Estimated by a model fitted to DFT

| Compound | Theory | Separation work [J/m2] |
|---|---|---|
| P-3m1 Nd2O2S(0001) on P63mc InN(0001)A | ML-estimated r2SCAN+rVV10 | 1.8 |
| film of rock-salt InTe (100) on hexagonal LaGa2 (10-12) | ML-estimated r2SCAN+rVV10 | 1.6 |
| film of perovskite YScO3 (001) on rhombohedral TlBiS2 (10-14) | ML-estimated r2SCAN+rVV10 | 1 |
| film of hexagonal Hf (0001) on hexagonal MoN (11-20) | ML-estimated r2SCAN+rVV10 | 4.8 |